Approximate values from a learned model for possibly hypothetical materials.

ML-r2SCAN predicts that MoAu2As3 [Pmc21] has an absorption of a small sphere in water (700 to 1350 nm) of 4.31 μm²/μm³.